Surrogate-model predictions

ML-estimated r²SCAN+rVV10 predicts that Cmcm ScSi(001) on F-43m ZnTe(110) (remark: this method failed a lab check: work of separation) has a work of separation of 0.8 J/m².